Estimated by a model fitted to DFT

Task: estimate the ML-HSE06 result for the B_Ga-Sr_Ga complex in wurtzite GaN (P63mc).
Answer: binding energy when E_F lies at mid-gap 0.61 eV

Q: What does estimated HSE06 give for Sn in place of one Si atom beside a Si_C substitution in 4H-SiC?
A: The fixed-charge binding energy (q = 0) is -0.14 eV.

Task: estimate the surrogate HSE06 result for substitutional Al on the Zr sublattice next to As substituting for Zr in HfZrO4 (Pc) (an ordered alloy).
Answer: defect-pair binding energy for Al_Zr(-1) + As_Zr(-1) → Al_Zr–As_Zr(-2) 0.19 eV

Task: estimate the ML-predicted HSE06 result for a complex of W on the Ga sublattice and the Sn-on-Ga substitution at nearest-neighbour separation in beta-Ga2O3.
Answer: neutral-state association energy -0.06 eV

Task: estimate the ML-HSE06 result for As at a site normally held by Zn paired with In occupying one Zn site at nearest-neighbour distance in wurtzite ZnO.
Answer: binding energy with pair and constituents neutral -0.33 eV

Q: What does ML-estimated HSE06 give for a nearest-neighbor pair of Y in place of one Hf atom and P at an O site in monoclinic HfO2?
A: The pair binding energy at total charge +4 is 1.45 eV.

Task: estimate the ML-estimated HSE06 result for the C-on-Zr substitution adjacent to a single C atom replacing Zr in monoclinic ZrO2.
Answer: pair binding energy for a Fermi level at the host's own trapped hole's level 0.92 eV

Task: estimate the ML-estimated HSE06 result for the Cu_i-H_i pair in bulk hexagonal BN.
Answer: reaction energy gain for Cu_i(+1) + H_i(0) → Cu_i–H_i(+1) 1.73 eV

Q: What does ML-HSE06 give for a nearest-neighbor pair of a S_O substitution and C substituting for O in quartz-type GeO2?
A: The binding energy (positive if they attract) (Fermi level at the host's own trapped hole's level) is -0.43 eV.

Task: estimate the estimated HSE06 result for the Cd-on-Hf substitution directly beside the Ta_Hf substitutional defect in hafnon (HfSiO4).
Answer: equilibrium binding energy at mid-gap 0.74 eV

Q: What does surrogate HSE06 give for the 1NN complex of Li occupying one In site with substitutional Zn on the In site in c-In2O3?
A: The binding energy of the neutral pair is 1.39 eV.

Task: estimate the surrogate HSE06 result for one Ca atom in place of a host Y atom as a nearest neighbour of an extra Cu atom between lattice sites in cubic Y2O3 (Ia-3).
Answer: binding energy (positive if they attract) (Ca_Y(-1) + Cu_i(-1) → Ca_Y–Cu_i(-2)) -0.07 eV

Task: estimate the estimated HSE06 result for an extra Cu atom between lattice sites in the first coordination shell of substitutional S on the C site in cubic diamond (C).
Answer: fixed-charge binding energy for S_C(+1) + Cu_i(+1) → S_C–Cu_i(+2) -0.42 eV

Q: What does ML-estimated HSE06 give for Sb substituting for Al paired with a Ti atom occupying an Al site in wurtzite AlN?
A: The binding energy (positive if they attract) (Fermi level at the valence band's top) is -1.04 eV.

Q: What does ML-predicted HSE06 give for the nearest-neighbour pair of Hf at a site normally held by Ca and Mn at an interstitial site in fluorite CaF2?
A: The binding energy of the +1 complex is 1.16 eV.

Task: estimate the surrogate HSE06 result for one Sn atom in place of a host La atom next to a single N interstitial in hexagonal La2O3 (P-3m1).
Answer: pair binding energy (Sn_La(-1) + N_i(-1) → Sn_La–N_i(-2)) 0.46 eV